Crystal & Space group & Functional & Valence spin splitting [meV] \\
\hline
Cs5BiW4O16 & No. 15 & ML-r2SCAN + spin-orbit coupling & 0.00 \\
C18H17IN2O2 & No. 4 & ML-r2SCAN + spin-orbit coupling & 2.30 \\
C19F18O & No. 5 & ML-r2SCAN + spin-orbit coupling & 0.00 \\
C12H8O4Pb & No. 15 & ML-r2SCAN + spin-orbit coupling & 0.00 \\
Cs2InF5 & No. 62 & ML-r2SCAN + spin-orbit coupling & 0.00 \\
LiBaBiS3 & No. 14 & ML-r2SCAN + spin-orbit coupling & 0.00 \\
BaHfGeO5 & No. 15 & ML-r2SCAN + spin-orbit coupling & 0.00 \\
Rb2AgCl3 & C2/c & ML-r2SCAN + spin-orbit coupling & 0.00 \\
RbScP2S6 & No. 43 & ML-r2SCAN + spin-orbit coupling & 2.48 \\
Sb2La4Se9 & No. 165 & ML-r2SCAN + spin-orbit coupling & 0.00 \\
Be2Br3F & No. 8 & ML-r2SCAN + spin-orbit coupling & 8.23 \\
Rb6Ca5Mn4Re6N22 & No. 12 & ML-r2SCAN + spin-orbit coupling & 0.00 \\